Si₁₉S₈₁ glass was studied in an ML model of a learned potential, where its specific mass equals 1.80 g/cm^3.
Within an ML model of a learned potential, As₂₅Ge₁₇Si₄₉Se₉ glass is found to have a specific mass of 4.01 g/cm^3.
75.3TiO₂–7.5Ta₂O₅–14SiO₂–3.2SrO glass (mol%) was studied in an ML model of a learned potential, where its specific mass equals 4.51 g/cm^3.
amorphous Al46Si46La8 oxide was studied in an ML model of a learned potential, where its specific mass equals 2.85 g/cm^3.
Within an ML model of a learned potential, Si₀.₇₃Al₀.₂₂Sc₀.₀₅O₁.₄₀₃N₀.₃₀₈ glass is found to have a specific mass of 2.55 g/cm^3.
Within an ML model of a learned potential, amorphous Si45Al28Sc24Mg3 oxynitride with 13% N is found to have a specific mass of 2.87 g/cm^3.
amorphous Al51Sc26Si15Ti8 oxide was studied in an ML model of a learned potential, where its specific mass equals 3.08 g/cm^3.
Within an ML model of a learned potential, amorphous Ga64Sr22Ti14 oxide is found to have a specific mass of 4.28 g/cm^3.
Ta₀.₃₈Si₀.₃₇Y₀.₂₅O₁.₅₂₈N₀.₃₅₈ glass was studied in an ML model of a learned potential, where its specific mass equals 5.46 g/cm^3.
Si<sub>24.8</sub>La<sub>9.3</sub>Mg<sub>4.6</sub>O<sub>47.8</sub>N<sub>13.5</sub> glass was studied in an ML model of a learned potential, where its specific mass equals 3.72 g/cm^3.
Within an ML model of a learned potential, Si₀.₅₇La₀.₄₃O₁.₂₃₃N₀.₃₆₈ glass is found to have a specific mass of 4.50 g/cm^3.
Ge₃₈Sb₉Te₅₃ glass was studied in an ML model of a learned potential, where its specific mass equals 5.62 g/cm^3.
Within an ML model of a learned potential, Ge₁₈Si₂₂Ga₁₂Se₄₈ glass is found to have a specific mass of 4.05 g/cm^3.
65TiO₂–35SiO₂ glass (mol%) was studied in an ML model of a learned potential, where its specific mass equals 3.34 g/cm^3.
Within an ML model of a learned potential, Si₁₄As₁₃Se₇₃ glass is found to have a specific mass of 3.70 g/cm^3.
Within an ML model of a learned potential, Ta₀.₅₁Al₀.₄₉O₁.₆₆₉N₀.₂₂₈ glass is found to have a specific mass of 5.71 g/cm^3.
As₃₁Ga₁₄Te₅₅ glass was studied in an ML model of a learned potential, where its specific mass equals 5.26 g/cm^3.
34.9Ta₂O₅–45SiO₂–20.2Y₂O₃ glass (mol%) was studied in an ML model of a learned potential, where its specific mass equals 5.47 g/cm^3.
35.7Al₂O₃–30MgO–27.1SiO₂–7.1Ta₂O₅ glass (mol%) was studied in an ML model of a learned potential, where its specific mass equals 3.46 g/cm^3.
amorphous As32Ge25Te25S18 was studied in an ML model of a learned potential, where its specific mass equals 4.53 g/cm^3.
Within an ML model of a learned potential, amorphous Si80Sr13Ta7 oxynitride with 36% N is found to have a specific mass of 3.33 g/cm^3.
Within an ML model of a learned potential, Si₀.₈₂Sr₀.₁₈O₁.₃₄₆N₀.₃₁₆ glass is found to have a specific mass of 2.84 g/cm^3.
Ge₂₅Sb₂₅S₅₀ glass was studied in an ML model of a learned potential, where its specific mass equals 3.91 g/cm^3.
amorphous Sb32S68 was studied in an ML model of a learned potential, where its specific mass equals 3.77 g/cm^3.